Crystal; Space group; System; Functional; Remark; Result
Al2ZnO4; Fd-3m, cubic; manganese replacing zinc (Mn_Zn), in the growth that favours it most; ML-r2SCAN with HSE06 band edges; further charges may be stable; ΔHf (EF = E_VBM + Eg/2) 0.03 eV
SnGe4S6; F-43m; P on S's site; an ML model of the study of a defect (r2SCAN+rVV10, against HSE06's band edges); further charges may be stable; ΔHf of the defect at EF = E_VBM + Eg/2 in its most favorable growth limit 0.83 eV
ordered Ga0.8Al0.2Sb; R3m, rhombohedral; copper replacing gallium (Cu_Ga), in the growth that favours it most; ML-r2SCAN+rVV10 with HSE06 band edges; further charges may be stable; ΔHf (EF = E_VBM + Eg/2) 0.75 eV
TaAl3Ba3Si2O14; P321, trigonal; interstitial hydrogen (H_i); an ML model of the study of a defect (r2SCAN, against HSE06's band edges); further charges may be stable; ΔHf of the defect at EF = E_VBM + Eg/2 in its most favorable growth limit 0.96 eV
Sb2OF8; C2/c, monoclinic; interstitial lithium (Li_i); an ML model of the study of a defect (r2SCAN+rVV10, against HSE06's band edges); further charges may be stable; ΔHf of the defect at EF = E_VBM + Eg/2 in its most favorable growth limit -0.57 eV
Zn2SiO4-IV; -; interstitial tin (Sn_i); an ML model of the study of a defect (r2SCAN, against HSE06's band edges, with one trapped carrier's self-interaction removed); further charges may be stable; ΔHf of the defect at EF = E_VBM + Eg/2 in its most favorable growth limit 2.01 eV
ZrOSe; P213; Se vacancy, in the growth that favours it most; ML-r2SCAN with HSE06 band edges; further charges may be stable; ΔHf (EF = E_VBM + Eg/2) 1.38 eV
TaTbO4; C2/c, monoclinic; nitrogen replacing oxygen (N_O), in the growth that favours it most; ML-r2SCAN with HSE06 band edges; further charges may be stable; ΔHf (EF = E_VBM + Eg/2) 1.40 eV